At the ML-r2SCAN+rVV10 level, Rb₈As₂S [Immm, no. 71] shows an effective mass (holes) of 2.7 m₀.

According to ML-RPBE, Ti₂Pb₁₅CO₁₄(110) [Cmmm, no. 65] has a DFT-RPBE adsorption energy E_ads of O of 1.0 eV.

According to ML-DFT-r2SCAN, a neutral Pd vacancy in La23Sr4Pd7 [P63mc] (Pd-rich) has a formation energy E_f of 2.1 eV.

According to ML-r2SCAN+rVV10, Fm-3m Co(100) on R-3m Ba2NF(10-14) (remark: this method failed a lab check) has a separation work of 1.4 J/m2.

At the ML model of a dielectric-dependent hybrid+SOC level, the KTaₓNb₁₋ₓO₃ (x = 0.75)–KNbO₃ heterointerface, strained to PbHf₀.₇₅Ti₀.₂₅O₃ (001) (remark: this method failed a lab check) shows a band offset CBM(KNbO₃) − CBM(KTa₀.₇₅Nb₀.₂₅O₃) of -0.5 eV.

According to ML-DFT-PBEsol, NiRhPt6 [P4/mmm] has an estimated band gap of 0.0 eV.

According to ML-DFT-r2SCAN, HfPdAuAl [F4̄3m, no. 216] has an estimated band gap of 0.0 eV.

According to ML-r2SCAN with HSE06 band edges, a chlorine-for-oxygen substitution (Cl_O) in Zn₂Al₂O₅ [Ima2, no. 46] (defect formation energy minimized over growth conditions) (remark: further charges may be stable) has a defect formation energy with E_F halfway between the VBM and CBM of 1.6 eV.